A fitted model's guesses for materials that may not exist (not calculations):

Compound & Space group & System & Method & Remark & Result \\
\hline
Ba$_{7}$Pd$_{2}$In$_{2}$(110) surface & Cmmm, No. 65 & - & ML-r2SCAN & - & surface energy per unit area 0.39 J/m^2 \\
Ni3O4 & C2/m & - & ML-r2SCAN & - & bulk modulus B$_{0}$ 167 GPa \\
Bi(0001)/HfGeO$_{4}$(112) & - & - & ML-r2SCAN+rVV10 with HSE06 band edges & - & n-type Schottky barrier height 2.87 eV \\
Fe$_{3}$Ga$_{2}$Al & Imma, No. 74 & - & ML-r2SCAN & - & bulk modulus B$_{0}$ 135 GPa \\
face-centered cubic elemental ruthenium & - & aluminum dissolved at low concentration & ML-r2SCAN & - & solution energy referenced to the solute's elemental chemical potential -0.97 eV \\
melt-quenched amorphous S$_{19}$Ga$_{17}$Si$_{45}$Se$_{19}$ & - & - & an ML model of a learned potential & - & ρ 3.47 g/cc \\
LaRhSn & P4/nmm & - & ML-r2SCAN & - & room-temperature resistivity 85 μΩ·cm \\
InGaTeSe$_{4}$ & Cc, No. 9 & indium-on-gallium antisite defect, in the growth that favours it most & ML-r2SCAN with HSE06 band edges & further charges may be stable & formation energy for E$_{F}$ in the middle of the band gap 0.17 eV \\
amorphous MgN$_{0.26}$O$_{0.61}$/Si gate stack & - & - & ML-r2SCAN with hybrid band edges & a learned potential made the glass; this method failed a lab check & conduction band offset (Mg$_{1}$O$_{0.61}$N$_{0.26}$ relative to Si) 0.39 eV \\
BaZrN$_{2}$ & P4/nmm, No. 129 & nitrogen interstitial, in the growth that favours it most & ML-r2SCAN with HSE06 band edges & further charges may be stable & formation energy for E$_{F}$ in the middle of the band gap 2.32 eV \\
Cs8O(SO4)3 & Fm-3c & (100) surface & ML-r2SCAN & - & VBM depth below vacuum 3.69 eV \\
Lu$_{2}$Hf$_{2}$O$_{7}$ (lutetium hafnate) & Fd$\bar{3}$m, No. 227 & (211)-oriented surface & ML-r2SCAN & - & VBM depth below vacuum 5.26 eV \\
CsCa4Ga4 & I4/m & - & ML-r2SCAN & - & bulk modulus B$_{0}$ 26.6 GPa \\
hexagonal Ru(0001) deposited on trigonal Mg$_{3}$Nb$_{6}$O$_{11}$(01$\bar{1}$2) & - & - & ML-r2SCAN+rVV10 with HSE06 band edges & this method failed a lab check & n-type Schottky barrier height 0.59 eV \\
Cr$_{3}$Si/AlGaN$_{2}$(10$\bar{1}$0) interface & - & - & ML-r2SCAN with HSE06 band edges & this method failed a lab check & n-type Schottky barrier height 1.72 eV \\
Cu(111)/LaInO$_{3}$(100) & - & - & ML-r2SCAN+rVV10 with HSE06 band edges & - & n-type Schottky barrier height 1.58 eV \\
ZnIn$_{2}$GeP$_{4}$ & I$\bar{4}$2m, No. 121 & - & ML-HSE06 & - & estimated VBM–CBM gap 1.73 eV \\
La3Hf3Sn4 & Amm2 & - & ML-r2SCAN & - & bulk modulus B$_{0}$ 77 GPa \\
melt-quenched amorphous 37.7Ta$_{2}$O$_{5}$-26.2Al$_{2}$O$_{3}$-36.1SiO$_{2}$ (mol%) & - & - & ML-HSE06 & a learned potential made the glass & estimated bandgap with tail states 4.86 eV \\
tetragonal YSi$_{2}$(001) deposited on rhombohedral CdCl$_{2}$(0001) & - & - & ML-r2SCAN+rVV10 with HSE06 band edges & this method failed a lab check & n-type Schottky barrier height 0.51 eV \\
CaAg$_{4}$Ga$_{2}$(021) surface & Cmmm, No. 65 & - & ML-PBEsol & - & WF 3.92 eV \\
CaGa2Se4 & I-4 & - & ML-r2SCAN & - & G-modulus 10.9 GPa \\
PdS$_{3}$O$_{9}$ & P$\bar{1}$, No. 2 & - & ML-r2SCAN and HSE06 & - & high-frequency relative permittivity 2.72 \\
amorphous Si72Ta19Y9 oxynitride with 6% N & - & - & ML-r2SCAN & a learned potential made the glass & formation energy per atom -2.85 eV per atom \\